Formula, Functional, Remark, n-type Schottky barrier [eV]
Cu (100)–1L-Bi2Se3 interface, ML-r2SCAN+rVV10 with HSE06 band edges, this method failed a lab check, -0.80
PtTe–1L-ZrSe2 interface, ML-r2SCAN+rVV10 with HSE06 band edges, this method failed a lab check, 0.24